Estimates, from a fitted model

Columns: ML-estimated phonon thermal conductivity [W/(m K)]; ML-estimated Young's modulus [gigapascals]
Ba4MgCd4Sb6 = 0.9, 53
In2Sb6Ir5 = 3.2, 140
RuBi2Ni = 2.7, 120
hexagonal Ce5PdPb3 (P63/mcm) = 1.5, 59
La4GeBi3BO13 = 0.8, 110
cubic FePdAl6 (Im-3) = 2.9, 160
ZnGaSb = 3.7, 70
AgYSe2 = 0.9, 62
Ca5In2As6 = 1.5, 73
Dy6Sc4Te15 = 1.5, 64
cubic Mn0.38Cr0.62S (Fm-3m) = 4.4, 90
RhGa4 = 1.5, 140
Tm2ZnO4 = 6.4, 170
orthorhombic EuCrSb3 (Pbcm) = 1.7, 65